Estimates, from a fitted model

For each compound: ML-estimated bulk modulus K [GPa]; ML-estimated isotropic shear modulus [GPa]; ML-estimated total thermal conductivity [W/(cm K)]
Dy6MnSn6S22 is 61 28.2 0.0106
barium ruthenium phosphide BaRu4P12 is 166 101 0.079
Co4Ta2O8.28P0.72 is 165 63 0.0216
intermetallic Mg3Nb is 65 42.3 0.322
Ga3 H2 Se1 Tl1 is 28.8 14.5 0.0126
Ag3 N1 O4 is 51 8.0 0.0103
Cd(SrN)2 is 67 36.3 0.0315
strontium lanthanum rhenium oxide Sr2LaReO6 is 134 49.2 0.0183